Estimates for ideal, clean interfaces

Q: What does ML-predicted r2SCAN+rVV10 give for hexagonal TiB$_2$(0001) covered by hexagonal FeSn(0001)?
A: The work of separation (WoS) is 4.5 J/m².

Q: What does ML-predicted r2SCAN+rVV10 give for tetragonal Nb$_5$Te$_4$(100) covered by cubic AcH$_2$(111)?
A: The work of separation (WoS) is 0.62 J/m².

Q: What does ML-predicted r2SCAN+rVV10 give for the Li(110)–molybdite-structured MoO$_3$(100) interface (remark: this method failed a lab check: a work of adhesion's change between two substrates)?
A: The interfacial cleavage energy is 4.1 J/m².

Q: What does ML-predicted r2SCAN+rVV10 give for trigonal SrSb$_2$O$_6$(10-12) covered by cubic Rh(100) (remark: this method failed a lab check: work of separation)?
A: The work of separation (WoS) is 1.79 J/m².

Task: estimate the ML-predicted r2SCAN+rVV10 result for the CuAu(101)–MnP-structured PtSi(011) interface (remark: this method has passed no lab check, and failed one on pairs that react).
Answer: interfacial cleavage energy 2.35 J/m²

Q: What does ML-predicted r2SCAN+rVV10 give for cubic Ge(111) covered by tetragonal AgLaOS(001)?
A: The work of separation (WoS) is 1.17 J/m².

Q: What does ML-predicted r2SCAN+rVV10 give for cubic Ge(100) covered by hexagonal HfB$_2$(0001) (remark: this method failed a lab check: work of separation)?
A: The work of separation (WoS) is 3.27 J/m².

Q: What does ML-predicted r2SCAN+rVV10 give for the Pt$_3$Sn(111)–BaO-ended cubic perovskite-structured BaSnO$_3$(001) interface (remark: this method failed a lab check: a work of adhesion's change between two substrates)?
A: The interfacial cleavage energy is 0.76 J/m².